Throughout this document, values are a machine-learned model's estimates of what the named functional would produce, not calculations or measurements. Some random noise has been added.

For the segregation energy (final minus initial energy as the dopant leaves the semiconductor interior for the best interface site) for MgPd on Si(111) with the Ni interstitial at the interface (remark: an idealized interface), the ML-r2SCAN value is about -1.0 eV.
Evaluating the relaxed separation work for B-ended aluminium diboride-type HfB2(0001) coated with Sn(100), with N at 6.9 atoms per nm² at the boundary (remark: this method has passed no lab check, and failed one on pairs that react) with ML-r2SCAN+rVV10 gives 1.9 J/m2.
In the case of Y occupying one Be site and the Se_O substitutional defect on neighbouring sites in BeO (P63mc), the pairing energy (isolated neutral defects minus neutral pair, positive if bound) from ML-HSE06 is -0.89 eV.
System: a dopant-vacancy complex of composition Be2V in silicon after capturing Hf at an interstitial site; functional: ML-HSE06; interstitial binding energy (relative to the existing neutral cluster and a distant neutral interstitial, positive if bound): 3.8 eV.
When interstitial Nb immediately neighbouring interstitial W in polar orthorhombic HfO2 is treated with ML-HSE06, the pair dissociation energy (energy needed to split the neutral pair into isolated neutral defects) is 1.20 eV.
This section concerns a pair of adjacent defects in wurtzite AlN comprising Ca substituting for Al and one Br atom in place of a host N atom, whose neutral-state binding energy in ML-HSE06 is about 4.95 eV.
Our ML-HSE06 estimate of the binding energy (energy released when two neutral defects form a neutral pair) for the nearest-neighbour pair of Cu occupying one Si site and substitutional Sb in Si (Fd-3m) is about 1.5 eV.
[ML-HSE06] The pair binding energy (energy of the isolated neutral defects minus that of the neutral pair) for the 1NN complex of interstitial O with an interstitial O atom in SiGe (F-43m) is 0.43 eV.
Question: For a cluster of one Ga and three Se substituted next to a vacancy in germanium (remark: all defects neutral), what is the total cluster binding energy in ML-HSE06? Answer: 7.0 eV.
ML-HSE06 predicts the pair binding strength (energy by which the neutral pair lies below its separate neutral constituents) for a single Na atom replacing Zr in the first coordination shell of an interstitial C atom in Hf0.5Zr0.5O2 in hafnia's polar orthorhombic form, with Hf and Zr in alternate (001) planes to be 4.9 eV.
